Learned estimates of DFT results (not simulated directly):

| Crystal | Space group | Method | Remark | Predicted electronic band gap [eV] |
|---|---|---|---|---|
| Al2O23Si2Sr13Zn3 | P21 | ML-GW (G0W0 from r²SCAN) | - | 5.6 |
| Co5NiO12 | P-1 | ML-HSE06 | - | 2.2 |
| NaNbO6PbSr | F-43m | ML-DD-RSH-CAM with spin-orbit coupling | - | 4.4 |
| MoReS2Se2 | P-1 | ML-HSE06 | - | 1.3 |
| ZrSe2I2 | C2/m | ML-HSE06+D3 | - | 1.8 |
| LiZn4P3 | R-3m | ML-DD-RSH-CAM with spin-orbit coupling | - | 1.3 |
| GeS3Zn | Cm | ML-G0W0 with spin-orbit coupling | - | 2.5 |
| ClH2IO2Sr2 | Ibam | ML-HSE06 | - | 5.1 |
| CaSc10U8 | P2/m | ML-HSE06 | - | 0.0 |
| C2Li2O6Pb | R-3 | ML-HSE06 | - | 5.2 |
| Li6MgO4 | Fd-3m | an ML model of an optimally tuned hybrid | - | 8.2 |
| Al2Na4Nb4O25Th5 | P1 | ML-HSEsol | - | 4.5 |
| InNaS2SeZn | R3m | ML-HSE06 | - | 2.1 |
| Ba(Bi3)F | P-6m2 | ML-PBE0 | - | 0.3 |
| BC2P | I-42d | ML-HSE06 | - | 2.5 |
| ScSeCl | Pmmn | ML-DD-r²SCANH | - | 2.9 |
| Ge2In6O9Pt | Fm-3m | ML-evGW0 | - | 3.0 |
| As2BaMg2 | P-3m1 | ML-HSE06 | - | 1.7 |
| AgCaI3 | R-3 | ML-HSE06 | - | 4.1 |
| O2S4Ti3 | P-3m1 | ML-HSE06+D3 | - | 0.6 |
| HfZrF8 | C2 | ML-HSE06 | - | 7.8 |
| AgCa2MnS4 | I-42m | ML-HSE06 | - | 0.0 |
| Al3(NO4)2F3·7H2O | P-1 | ML-HSE06 | - | 5.6 |
| CoIr2S4 | Fd-3m | ML-HSE06 | - | 1.6 |
| F5OZn4 | Pmn21 | ML-HSE06 | - | 1.6 |
| Ca2O4Pb | Fddd | ML-GW (G0W0 from r²SCAN) | - | 3.2 |
| Ag2Rb2Te4Zr | P42/mcm | ML-HSE06 | - | 2.0 |
| Eu5O12Si2 | C2/m | ML-HSE06 | - | 0.4 |
| F6LiTcTl | P-31c | ML-HSE06 | - | 4.3 |
| Ag3S4Sb | P-43m | ML-HSE06 | - | 0.9 |
| AgCl7Mg2Ra | Imma | ML-HSE06 | - | 4.8 |
| CuDy2Ge2O8 | Cm | ML-HSE06 | 4f levels left out | 4.1 |